We used a machine-learned model to estimate what the named method would give for every value below; these are not calculations or measurements. Some random noise has been added.

The relaxed work of separation (impurity left on the energetically preferred surface) obtained with ML-estimated r2SCAN+rVV10 for W (110) bonded to Si-terminated Ti3SiC2 (0001) with 2.5 atoms/nm² of N in between (remark: this method has passed no lab check, and failed one on pairs that react) is about 4.35 J/m².
For Au (001) on Li2SiO3 (100) with H at 0.83 monolayer coverage where the two meet (remark: not checked against measurements), ML-estimated r²SCAN gives the relaxed film-substrate work of separation as 0.0 J/m².
At the ML-estimated r2SCAN+rVV10 level, the work of separation (relaxed, with the impurity staying on whichever surface gives the lower energy) for Pt (111) on CaF2 (111) with H impurities at 1.0e15 cm⁻² trapped beneath the film (remark: this method failed a lab check: a work of adhesion's change between two substrates) is 0.4 J/m².
ML-estimated r²SCAN puts the work of adhesion (energy per area to part the interface into relaxed surfaces, leaving the impurity where the energy is lower) for LiYF4 (101) coated with Ta (110), with 4.4 atoms/nm² of S at the boundary (remark: not checked against measurements) at 0.3 J/m².
As for the interface between Ir (111) and PtCoO2 (01-12) containing F at 2.9 atoms per nm² (remark: not checked against measurements), the interfacial work of separation (both surfaces relaxed, impurity retained by the one that binds it more strongly) with ML-estimated r²SCAN comes out at about 1.6 J/m².
Within the ML-estimated r2SCAN+rVV10 approximation, the interfacial work of separation (both surfaces relaxed, impurity retained by the one that binds it more strongly) for the In (101)/N-terminated Ta2N (-12-11) interface after the addition of 2/3 ML of F (remark: this method has passed no lab check, and failed one on pairs that react) takes the value about 0.59 J/m².
The ML-estimated r²SCAN prediction for the relaxed separation work (lower of the values for leaving the impurity on the film or on the substrate) of the AgMg (110)-on-baddeleyite-type ZrO2 (111) interface carrying 10.1 C atoms per square nanometre (remark: not checked against measurements) is 0.88 J/m².
